These calculated values have been blurred a little, so none is exact

## ZrHfO4 (No. 7), magnesium–vacancy defect pair (Mg_Hf–V_O), an ordered alloy
approximate HSE06 hybrid DFT results
charge-state transition level (-1/-2) under the CBM: 0.73 eV

## alpha-quartz GeO2 (P3121), Y on Ge's site
approximate HSE06 hybrid DFT results
remark: Y_Ge can rearrange into a lower defect
charge-state transition level (0/-1) under the CBM: 3.75 eV

## zinc-blende GaAs (F-43m), Ga on As's site next to O on As's site
approximate HSE06 hybrid DFT results
remark: at or just beyond a band edge in HSE06
charge-state transition level (+2/+1) under the CBM: 1.48 eV

## rhombohedral AlLaO3, magnesium–hydrogen defect pair (Mg_Al–H_i)
approximate HSE06 hybrid DFT results
charge-state transition level (+2/+1) under the CBM: 5.32 eV

## wurtzite GaN, carbon–carbon defect pair (C_Ga–C_N)
approximate HSE06 hybrid DFT results
donor ionization energy (+1/0): 3.02 eV

## alpha-quartz SiO2, gallium–sodium defect pair (Ga_Si–Na_i)
approximate HSE06 hybrid DFT results
donor ionization energy (+1/0): 7.32 eV